Estimates, from a fitted model

# ML-estimated lattice parameter a [ångströms]; ML-estimated Young modulus [gigapascals]
Tm2Mo2O7 (space group Fd-3m), 10.09, 208
Sn$_{0.67}$Pb$_{0.33}$Bi$_{4}$Te$_{7}$ (space group P$\bar{3}$m1, no. 164), 4.353, 47.3
MgSi$_{1.95}$Bi$_{0.05}$ (space group P6/mmm, no. 191), 5.354, 77
PrAgTe2 (space group P-421m), 6.90, 58
NaAl$_{0.99}$SiGe$_{0.01}$ (space group P4/nmm, no. 129), 4.168, 55
Ca3Yb4Pt8 (space group P63mc), 5.995, 104
CaMn$_{1.7}$Zn$_{0.3}$As$_{2}$ (space group P$\bar{3}$m1, no. 164), 4.201, 84
Na0.9Rb0.1GaSe2 (space group I-42d), 7.43, 31.0
NdGeCu (space group I41md), 4.242, 116
TiCo$_{0.0266}$Fe$_{1.3034}$Sb (space group F$\bar{4}$3m, no. 216), 6.278, 183
NbBe$_{2.85}$Eu$_{0.15}$ (space group R$\bar{3}$m, no. 166), 7.68, 249
ZrSe$_{1.81}$S$_{0.19}$ (space group P6$_{3}$/mmc, no. 194), 3.960, 58
Pd$_{2}$SnSi (space group Fm$\bar{3}$m, no. 225), 4.798, 130
Au$_{2}$PbAg (space group F$\bar{4}$3m, no. 216), 7.01, 52
CuMgDy$_{4}$ (space group F$\bar{4}$3m, no. 216), 11.55, 56
Ba$_{4}$SiP$_{4}$ (space group P$\bar{4}$3n, no. 218), 10.80, 56
NiCoGe (space group P4/nmm, no. 129), 3.684, 173
MnTiAs$_{2}$ (space group P4/nmm, no. 129), 3.632, 137
Fe$_{2}$As$_{3}$H$_{3}$O$_{9}$ (space group P6$_{3}$/m, no. 176), 7.88, 53
EuKBr$_{4}$ (space group Fm$\bar{3}$m, no. 225), 8.50, 18.3
Ni$_{0.513}$Fe$_{2.412}$Ba$_{0.05}$O$_{4}$ (space group Fd$\bar{3}$m, no. 227), 8.19, 176
IrSnC$_{4}$Br$_{4}$N$_{4}$ (space group I$\bar{4}$, no. 82), 11.54, 15.2
Sm0.05Gd0.95PbAu (space group F-43m), 6.83, 89
Ni$_{1.83}$Co$_{0.17}$P (space group P$\bar{6}$2m, no. 189), 7.29, 169
SrB2Cl8 (space group I422), 9.23, 19.3
W$_{3}$Ir (space group Pm$\bar{3}$n, no. 223), 5.013, 382
Ni2InSb0.97Na0.03O6 (space group R3), 5.205, 204
K$_{3}$Ga$_{12}$H$_{12}$Cd (space group R$\bar{3}$m, no. 166), 10.11, 46.1
Ni$_{6}$Co$_{6}$C (space group Fd$\bar{3}$m, no. 227), 9.29, 218
Yb8CeW3 (space group P63mc), 10.19, 49.9
MoAs (space group P63/mmc), 3.372, 269
CeB$_{4}$Ir$_{3}$ (space group P6$_{3}$/m, no. 176), 6.32, 238